# Output of a DFT surrogate for materials that may not exist (not calculations)

crystalline GaTi gate on a-Al2O3 by ML-DFT (r2SCAN) (remark: a learned potential made the glass) -> work of separation W_sep without relaxation 2.41 J m-2
largely disordered Pb3Zr gate on a-HfO2 by ML-DFT (r2SCAN) (remark: a learned potential made the glass) -> work of separation W_sep without relaxation 1.22 J m-2
RhNb gate on a-ZrO2 by ML-DFT (r2SCAN) (remark: a learned potential made the glass) -> work of separation W_sep without relaxation 3.07 J m-2
Ni3Pb gate on a-ZrO2 by ML-DFT (r2SCAN) (remark: a learned potential made the glass) -> work of separation W_sep without relaxation 0.49 J m-2
largely disordered Nb3Ba gate on a-Al2O3, interfacial oxygen 4.5 nm⁻² by ML-DFT (r2SCAN) (remark: a learned potential made the glass) -> work of separation W_sep without relaxation 2.45 J m-2
CoZn gate on a-SiO2 by ML-DFT (r2SCAN) (remark: a learned potential made the glass) -> work of separation W_sep without relaxation 0.25 J m-2
Co3Ba gate on a-HfSiO4 by ML-DFT (r2SCAN) (remark: a learned potential made the glass) -> work of separation W_sep without relaxation 1.67 J m-2
crystalline Cu3HfN4 gate on a-ZrO2, interfacial oxygen 7 nm⁻² by ML-DFT (r2SCAN) (remark: a learned potential made the glass) -> work of separation W_sep without relaxation 3.24 J m-2
IrRe gate on a-HfO2, interfacial oxygen 4.5 nm⁻² by ML-DFT (r2SCAN) (remark: a learned potential made the glass) -> work of separation W_sep without relaxation 2.47 J m-2
W3Rh gate on a-SiO2 by ML-DFT (r2SCAN) (remark: a learned potential made the glass) -> work of separation W_sep without relaxation 1.38 J m-2
crystalline VRu gate on a-ZrO2 by ML-DFT (r2SCAN) (remark: a learned potential made the glass) -> work of separation W_sep without relaxation 3.34 J m-2
Au3La gate on a-ZrO2 by ML-DFT (r2SCAN) (remark: a learned potential made the glass) -> work of separation W_sep without relaxation 2.17 J m-2
LaNb gate on a-HfO2 by ML-DFT (r2SCAN) (remark: a learned potential made the glass) -> work of separation W_sep without relaxation 2.85 J m-2
Tl3Co gate on a-SiO2 by ML-DFT (r2SCAN) (remark: a learned potential made the glass) -> work of separation W_sep without relaxation 0.10 J m-2
largely disordered TlZn gate on a-ZrO2, interfacial oxygen 4.5 nm⁻² by ML-DFT (r2SCAN) (remark: a learned potential made the glass) -> work of separation W_sep without relaxation 2.67 J m-2
PtCo gate on a-ZrO2 by ML-DFT (r2SCAN) (remark: a learned potential made the glass) -> work of separation W_sep without relaxation 1.77 J m-2
W3Tc gate on a-SiO2 by ML-DFT (r2SCAN) (remark: a learned potential made the glass) -> work of separation W_sep without relaxation 1.77 J m-2
Ba3Pd gate on a-ZrO2 by ML-DFT (r2SCAN) (remark: a learned potential made the glass) -> work of separation W_sep without relaxation 2.62 J m-2
crystalline TaYN2 gate on a-ZrO2 by ML-DFT (r2SCAN) (remark: a learned potential made the glass) -> work of separation W_sep without relaxation 2.51 J m-2
crystalline HfMoC2 on amorphous Al2O3 with 7 O/nm² between them by ML-DFT (r2SCAN) (remark: a learned potential made the glass) -> work of separation W_sep without relaxation 2.08 J m-2
crystalline V3WN4 gate on a-HfO2 by ML-DFT (r2SCAN) (remark: a learned potential made the glass) -> work of separation W_sep without relaxation 2.00 J m-2
crystalline Al3Ta gate on a-Al2O3 by ML-DFT (r2SCAN) (remark: a learned potential made the glass) -> work of separation W_sep without relaxation 1.81 J m-2
La3Al gate on a-Al2O3 by ML-DFT (r2SCAN) (remark: a learned potential made the glass) -> work of separation W_sep without relaxation 2.96 J m-2
crystalline MoN on amorphous SiO2 by ML-DFT (r2SCAN) (remark: a learned potential made the glass) -> work of separation W_sep without relaxation 1.12 J m-2